* GaSrIrH6 (space group F-43m): ML-DFT (r2SCAN) conduction-band effective mass 0.49 m₀
* LaSeCl (space group Pmmn): ML-HSE06 with spin-orbit coupling where it matters, over all directions conduction-band effective mass 1.59 m₀